yttrium sesquioxide (Ia-3), point defect Ag(Y) / ML-HSE06 (remark: further charges may be stable) / (−/0) level relative to the valence band maximum: 1.5 eV
P212121 BaSiO3(001) on P-4m2 InGaP2(100) [zincblende (110)], fit 2 / ML-r²SCAN+rVV10 with HSE06 band edges / valence band discontinuity ΔE_v (positive if higher in BaSiO3): -2.8 eV
K0.5Ag0.5TaO3/Ba0.5Pb0.5HfO3 on SrTiO3(001) / an ML model of a dielectric-dependent hybrid+SOC (remark: this method failed a lab check) / conduction band discontinuity ΔE_c (positive if higher in Ba0.5Pb0.5HfO3): 0.7 eV
Ti3Ge(310) slab (Pm-3n) / ML-r2SCAN / work function Φ: 3.8 eV
InSi3 in contact with ZrO2 / ML-r2SCAN (remark: a learned potential made the glass; this method failed a lab check) / effective work function: 3.9 eV
In0.25Ga0.75P0.1875Sb0.8125/MgSe0.1875S0.8125 heterostructure on GaAs0.625P0.375(110) / ML-HSE06+SOC (remark: this method failed a lab check) / conduction band discontinuity ΔE_c (positive if higher in MgS0.8125Se0.1875): 0.7 eV
B0.51Ta0.49Ox glass / ML-r²SCAN+rVV10 (remark: a learned potential made the glass) / elastic modulus: 67 GPa
SrSnSiO5 (C2/c) / ML-r²SCAN+U and HSE06 / static dielectric constant: 12
Ca2Ni5AlB2 (P4/mbm) / ML-r2SCAN / Drude plasma frequency: 3.6 eV
Zr3Pt4P4 (I-42m) / ML-r2SCAN / high-frequency relative permittivity: 18
MnAl9Si2 (P-3m1) / ML-r2SCAN / E_f: 0.0 eV atom⁻¹
lutetium(III) phosphate(100) slab (I41/amd) / ML-r²SCAN+rVV10 / ionisation energy: 7.7 eV